melt-quenched amorphous Si–C (24 at.% Si and 76 at.% C, 2.726 g/cm3)
functional: ML-r2SCAN+rVV10
remark: a learned potential made the glass
modulus of elasticity in tension: 285 GPa

AlN/AlN on ZnO(0001)
functional: ML-HSE06 with spin–orbit coupling
remark: this method failed a lab check
hole barrier from the first layer into the second layer: 0.0 eV

crystalline Hf3WN4 on amorphous Al2O3
functional: ML-r²SCAN
remark: a learned potential made the glass; this method failed a lab check
metal gate effective work function: 4.9 eV

Sr5YTmHf3Ge2O18 (P1, No. 1)
functional: ML-r²SCAN
remark: without LO-TO splitting
highest Γ-point phonon frequency: 806 cm⁻¹

P2S2O (P-3, No. 147)
functional: ML-r²SCAN
enthalpy of formation: -0.6 eV atom⁻¹

InAlAs2 (001)–NbGe2 interface
functional: ML-r²SCAN
interfacial energy σ: 1.2 J/m²

In3TeSe3 (R-3), (0001) surface
functional: ML-r²SCAN
specific surface energy: 0.1 J/m²

ScPt2Zn3Si2 (P312)
functional: ML-r²SCAN
B0: 139 GPa

HoHCl2 (P63/mmc)
functional: ML-r2SCAN+rVV10
electron effective mass: 1.5 m_e

melt-quenched amorphous SiAlOxNy (Si:Al = 86:14, O:N = 94:6)
functional: ML-r²SCAN
remark: a learned potential made the glass
static dielectric constant ε0: 4.4

Mo6Os7Te2N3 (P-62m, No. 189)
functional: ML-r²SCAN
B0: 267 GPa

melt-quenched amorphous Zr0.11Ge0.22Sb0.12Te0.55
functional: ML-r2SCAN+rVV10
remark: a learned potential made the glass
modulus of elasticity in tension: 26 GPa

Re3Sr/Al2O3
functional: ML-r²SCAN
remark: a learned potential made the glass; this method failed a lab check
metal gate effective work function: 3.2 eV

ZnCo3Fe8O16 (Cm)
functional: ML-HSE06, on the structure from r2SCAN+U
optical dielectric constant: 5.1

CaPtSeO6 (P63, No. 173)
functional: ML-HSE06
predicted Eg: 4.0 eV

melt-quenched amorphous Ge0.58Te0.12Se0.3
functional: ML-r2SCAN+rVV10
remark: a learned potential made the glass
ΔEf: 0.0 eV atom⁻¹

Tm2ZnO2Br4 (P-3m1, No. 164), temperature: 300
functional: ML-r2SCAN+D4
κL (avg., isotopically pure, 300 K, r2SCAN-BTE): 5 W m-1 K-1

Ca2Sc2(As2O5)(AsO3)2 (C2/c)
functional: ML-r²SCAN
enthalpy of formation: -2.5 eV atom⁻¹

melt-quenched amorphous SiAlOxNy (Si:Al = 64:36, O:N = 37:63)
functional: ML-r2SCAN with HSE06's shift
remark: a learned potential made the glass; this method failed a lab check
predicted Tauc-plot optical bandgap: 4.9 eV

Ta6Mo2Rh (C2/m), (10-1) surface
functional: ML-r²SCAN
work function φ: 4.1 eV

Y4Ti5Al9Tl2 (Cmmm, No. 65)
functional: ML-r²SCAN
enthalpy of formation: -0.4 eV atom⁻¹

C2/m Ni3Sn4 (001)/Fm-3m ScN (100) interface
functional: ML-r2SCAN+rVV10 with HSE06 band edges
remark: this method failed a lab check
electron Schottky barrier: 0.0 eV

Th7CrFe4Ge12 (R-3, No. 148)
functional: ML-r²SCAN
enthalpy of formation: -0.6 eV atom⁻¹

Ca3La3Al14V4Co6 (R3, No. 146), neutral lanthanum vacancy (Vac_La), La-rich regime
functional: ML-r²SCAN
E_f: 3.0 eV